All values below are estimates from a machine-learned model of what the named method would give, not calculations or measurements. Some random noise has been added.

The short answer is that the surrogate r2SCAN+rVV10 relaxed work of separation (impurity left on the energetically preferred surface) for TiN(001) on ZrO2(-111) (baddeleyite type) with 11.3 atoms/nm² of O between them (remark: this method failed a lab check: a work of adhesion's change between two substrates) is 0.47 J m⁻².
For the Ni(111)/Ta-terminated TaN(0001) (ε-TaN type) boundary decorated with a sheet density of 2.9e14 C atoms per cm² (remark: not checked against measurements), we find the surrogate r2SCAN relaxed separation work (lower of the values for leaving the impurity on the film or on the substrate) to be about 5.75 J m⁻².
For the film-substrate work of separation (including relaxation, with the impurity remaining on the surface where it is more stable) for Pt(001) bonded to rutile-structured RuO2(110) with 9.2 Mn atoms per square nanometre in between (remark: this method has passed no lab check, and failed one on pairs that react), the surrogate r2SCAN+rVV10 value is 3.9 J m⁻².
Density functional theory with surrogate r2SCAN puts the relaxed work of separation (impurity left on the energetically preferred surface) for Re(0001) on wurtzite-structured AlN(11-20) with 5.0e14 atoms/cm² of C where the two meet (remark: not checked against measurements) at about 2.0 J m⁻².
The surrogate r2SCAN functional places the relaxed work of separation (cost per unit area of detaching the film, with the impurity on the more favourable face) for the interface between Cr(110) and niobium monoxide-structured NbO(110) containing C at a dose of 1.2e15 cm^-2 (remark: not checked against measurements) at 2.4 J m⁻².
Method: surrogate r2SCAN+rVV10; property: interfacial work of separation (both surfaces relaxed, impurity retained by the one that binds it more strongly); structure: the AgMg(110)/orthorhombic perovskite-structured LaScO3(100) boundary decorated with B at an areal density of 8.7 nm^-2 (remark: this method failed a lab check: a work of adhesion's change between two substrates); value: 1.2 J m⁻².
Going by surrogate r2SCAN+rVV10, the interfacial work of separation (both surfaces relaxed, impurity retained by the one that binds it more strongly) for the Ta(110)-on-HfO2(-111) (baddeleyite type) interface carrying an amount of C equivalent to 3/4 ML (remark: this method failed a lab check: a work of adhesion's change between two substrates) should be 1.5 J m⁻².
The surrogate r2SCAN number for the work of separation (relaxed separated slabs minus the joined interface, per unit area, with the impurity on its preferred side) of the Au(111)/rutile-structured SnO2(110) interface with Mg at a coverage of 1/4 ML (remark: not checked against measurements) is 1.0 J m⁻².
Question: For Au(111)/Mo-terminated rhombohedral MoB2-structured MoB2(0001) with an amount of H equivalent to 3/4 ML between film and substrate (remark: this method has passed no lab check, and failed one on pairs that react), what is the relaxed work of separation (cost per unit area of detaching the film, with the impurity on the more favourable face) in surrogate r2SCAN+rVV10? Answer: about 2.64 J m⁻².
The entry for an interface holding 9.2 S atoms per square nanometre between W(110) and HfO2(-111) (baddeleyite type) (remark: not checked against measurements) records the surrogate r2SCAN relaxed film-substrate work of separation as 0.1 J m⁻².
Note that the surrogate r2SCAN relaxed work of separation (impurity left on the energetically preferred surface) for Ni(111) on TaN(001) (rock salt type) with H impurities at 4.2e14 cm⁻² trapped beneath the film (remark: not checked against measurements) is about 3.0 J m⁻².
